Surrogate-model predictions (not calculations):

[ML-r²SCAN] BaZrMgTe2 (I-4m2): plasma frequency = 1.78 eV
[ML-r2SCAN+rVV10] Si–Mg–O–N glass (23 at.% Si, 20.4 at.% Mg, 36.8 at.% O and 19.8 at.% N) (remark: a learned potential made the glass): Young's modulus = 138 GPa
[ML-r²SCAN] BeMnBi2 (I4/mmm): bulk modulus = 32.7 GPa
[ML-r2SCAN with HSE06 band edges] ScRh–AlGaN2(0001) interface (remark: this method failed a lab check): electron barrier = 1.36 eV
[ML-r2SCAN on a learned potential's paths] Lu2Mn12P7 (P-6), diffusion of interstitial Lu, path: the easiest: migration barrier = 1.36 eV
[ML-r²SCAN] PdRh3Te6 (R3): bulk modulus = 98 GPa
[ML-r2SCAN with HSE06 band edges] ScNi2–GaP(110) interface (remark: this method failed a lab check): electron barrier = 1.06 eV
[ML-r2SCAN with hybrid band edges] 1L MoS2–a-Sc0.9Si0.1O1.55 interface (remark: a learned potential made the glass; this method failed a lab check): electron barrier = 2.80 eV